Estimates for ideal, clean interfaces

| Formula | Theory | Work of interfacial separation [J m⁻²] |
|---|---|---|
| TiAl3(001) grown on IrO2(110) | estimated r2SCAN+rVV10 | 4.76 |